ML-r²SCAN+rVV10 gives hexagonal AuC$_{18}$ (space group P-62m) a colour parameter L* of 51.

ML-r2SCAN gives orthorhombic Ti$_4$N$_3$ (space group Cmmm) a colour parameter L* of 81.

ML-r2SCAN predicts that tetragonal Sr$_2$Zn$_3$Ga$_4$Al (space group P-4m2) has a colour parameter L* of 79.

ML-r2SCAN predicts that Sm10Al5Ge9C3 (space group Cmm2) has a colour parameter L* of 75.

ML-r2SCAN predicts that triclinic Cu$_3$Ni$_3$Pd$_8$ (space group P-1) has a colour parameter L* of 85.

ML-r2SCAN gives tetragonal CaYCo$_4$Zn$_4$ (space group P4/mmm) a colour parameter L* of 80.

ML-r2SCAN predicts that Ti12Ga4Ni3SbPt (space group R-3m) has a colour parameter L* of 78.

ML-r2SCAN gives orthorhombic ErNiP (space group Pnma) a colour parameter L* of 73.